A fitted model's guesses for materials that may not exist (not calculations).

We ran ML-r²SCAN+U on VCr$_3$MgLiO$_8$ (R3m, no. 160) and found that its bulk modulus is 164 GPa.